formula  symmetry  theory  estimated band gap [eV]
La2CuScO6  C2/m  ML-HSE  2.5
ReCa2Cs2F10  C2  ML-HSE  3.8
BeMgNF  R-3m  ML-HSE  4.7
Fe3InLi3S12  P1  ML-HSE  1.9